Machine-learning estimates, not calculations

The nearest-neighbour pair of F on the As sublattice and a single O interstitial in zinc-blende GaAs was studied in ML-predicted HSE06, where its binding energy (positive if they attract) (F_As(+2) + O_i(0) → F_As–O_i(+2)) equals 0.74 eV.

A vacancy of S next to interstitial vanadium (V, which isn't a vacancy) in zinc-blende ZnS [F-43m] was studied in estimated HSE06, where its complex binding energy (neutral defects, positive if bound) equals 1.88 eV.

The nearest-neighbour pair of the Cl-on-P substitution and Cl substituting for P in zinc-blende InP was studied in ML-estimated HSE06, where its equilibrium binding energy at the conduction band's bottom equals 0.51 eV.

Within estimated HSE06, C on Si's site next to In on Si's site in SiGe, ordered as zinc blende (the real alloy is random) is found to have a binding energy, neutral complex from neutral partners of 0.22 eV.

Within ML-HSE06, a complex of an interstitial H atom and the Ti-on-Ga substitution at nearest-neighbour separation in 3C-GaP is found to have a neutral binding energy of 1.22 eV.

An extra, interstitial Mn atom beside Sn replacing a C atom in 4H-SiC [P63mc] was studied in ML-HSE06, where its binding energy (positive if they attract) (Sn_C(0) + Mn_i(-1) → Sn_C–Mn_i(-1)) equals 0.3 eV.

The C_O-Ta_Ga complex in β-Ga2O3 [C2/m] was studied in ML-predicted HSE06, where its binding energy in the neutral charge state equals 1.95 eV.

A nearest-neighbor pair of substitutional Na on the Zr sublattice and substitutional Li on the Zr sublattice in HfZrO4 [Pc] (an ordered alloy) was studied in ML-HSE06, where its pair binding energy (Li_Zr(0) + Na_Zr(-1) → Li_Zr–Na_Zr(-1)) equals 1.44 eV.

Within ML-HSE06, Si at a site normally held by Hf as a nearest neighbour of a single As atom replacing O in monoclinic HfO2 is found to have an energy released by the reaction As_O(+3) + Si_Hf(0) → As_O–Si_Hf(+3) of 3.05 eV.

A complex of the In-on-Zr substitution and the Na-on-Zr substitution at nearest-neighbour separation in baddeleyite (ZrO2) was studied in ML-predicted HSE06, where its binding energy with pair and constituents neutral equals 1.4 eV.

Within surrogate HSE06, a nearest-neighbor pair of Sn on the Sr site and a Si atom occupying an O site in tetragonal SrTiO3 is found to have an energy gain upon Si_O(+6) + Sn_Sr(+2) → Si_O–Sn_Sr(+8) of 0.34 eV.

The first-neighbour pair formed by the Ag_Si substitutional defect and the N-on-Si substitution in diamond cubic Si [Fd-3m] was studied in surrogate HSE06, where its binding energy (positive if they attract) (Ag_Si(0) + N_Si(+1) → Ag_Si–N_Si(+1)) equals 1.61 eV.

Within surrogate HSE06, the Al_W-Mo_W pair in bulk 2H-WS2 is found to have a charge-neutral pair binding energy of -0.15 eV.

Within ML-HSE06, a complex of the S-on-O substitution and substitutional Sc on the Sn site at nearest-neighbour separation in rutile SnO2 is found to have a defect-pair binding energy for S_O(+6) + Sc_Sn(-1) → S_O–Sc_Sn(+5) of 3.38 eV.

Within ML-estimated HSE06, the Hf_Ga-V_In pair in InGaZnO4 [P2/m] (an ordered alloy) is found to have an energy released by the reaction Hf_Ga(+1) + v_In(-3) → Hf_Ga–v_In(-2) of 1.14 eV.

The K_i-O_i complex in sapphire (Al2O3) was studied in surrogate HSE06, where its energy lowering upon pairing, K_i(+1) + O_i(-2) → K_i–O_i(-1) equals 1.46 eV.

Within estimated HSE06, Y replacing a Si atom beside N on the O site in α-quartz SiO2 is found to have a defect-pair binding energy for N_O(+1) + Y_Si(+2) → N_O–Y_Si(+3) of 3.13 eV.

P substituting for N next to Se at a N site in wurtzite AlN [P63mc] was studied in ML-predicted HSE06, where its binding energy, neutral complex from neutral partners equals 0.14 eV.

The Co_i defect in the first coordination shell of Ga substituting for Zn in wurtzite ZnO [P63mc] was studied in surrogate HSE06, where its pair binding energy (Ga_Zn(+1) + Co_i(+2) → Ga_Zn–Co_i(+3)) equals -1.17 eV.

A nearest-neighbor pair of Be substituting for Zr and substitutional B on the Zr sublattice in zircon (ZrSiO4) was studied in estimated HSE06, where its charge-conserving binding energy for B_Zr(0) + Be_Zr(0) → B_Zr–Be_Zr(0) equals 1.41 eV.

Substitutional Li on the Zn site and substitutional As on the Zn site on neighbouring sites in zinc-blende ZnSe [F-43m] was studied in ML-predicted HSE06, where its binding energy associated with As_Zn(-1) + Li_Zn(-1) → As_Zn–Li_Zn(-2) equals -0.26 eV.

A nearest-neighbor pair of a Si_C substitution and Cl in place of one C atom in C [Fd-3m] was studied in estimated HSE06, where its complex binding energy, Cl_C(+2) + Si_C(0) → Cl_C–Si_C(+2) equals 0.19 eV.

Within ML-estimated HSE06, Hf replacing a W atom next to Si substituting for W in bulk 2H-WSe2 is found to have a binding energy (attraction positive) for Hf_W(-1) + Si_W(0) → Hf_W–Si_W(-1) of 0.36 eV.

A complex of sulfur substituting for nitrogen and a strontium atom occupying a gallium site in wurtzite GaN was studied in ML-predicted HSE06, where its binding energy (positive if they attract) (S_N(+1) + Sr_Ga(-1) → S_N–Sr_Ga(0)) equals 0.39 eV.

Within ML-predicted HSE06, a nearest-neighbor pair of a K_i interstitial and a Se atom occupying an O site in hafnon, HfSiO4 is found to have a binding energy (positive if they attract) (Se_O(+2) + K_i(+1) → Se_O–K_i(+3)) of -0.35 eV.

F at an interstitial site directly beside one Cl atom in an interstitial position in germanium was studied in surrogate HSE06, where its fixed-charge binding energy for Cl_i(+1) + F_i(-1) → Cl_i–F_i(0) equals 0.8 eV.

A Na atom occupying a Si site next to O in place of one N atom in beta-Si3N4 was studied in ML-estimated HSE06, where its reaction energy gain for Na_Si(-3) + O_N(+1) → Na_Si–O_N(-2) equals 3.64 eV.

Within estimated HSE06, N substituting for Sb and the K_i defect side by side in zinc-blende GaSb is found to have a binding energy of the +1 complex of 0.08 eV.

Within surrogate HSE06, Re on the Mo sublattice next to an interstitial Mn atom in 2H-MoS2 is found to have a pair binding energy (Re_Mo(0) + Mn_i(0) → Re_Mo–Mn_i(0)) of 0.54 eV.

A Fe_Sn substitution paired with substitutional magnesium on the tin sublattice in romarchite (SnO) was studied in ML-predicted HSE06, where its binding energy (positive if they attract) (between neutral defects) equals 0.34 eV.

Ge at a site normally held by In immediately neighbouring interstitial Co in bixbyite In2O3 was studied in ML-HSE06, where its fixed-charge binding energy for Ge_In(+1) + Co_i(+1) → Ge_In–Co_i(+2) equals -0.16 eV.

Within ML-estimated HSE06, the La_Ti substitutional defect immediately neighbouring a single Ni atom replacing Ti in anatase TiO2 [I41/amd] is found to have a complex binding energy for total charge 0 of 0.61 eV.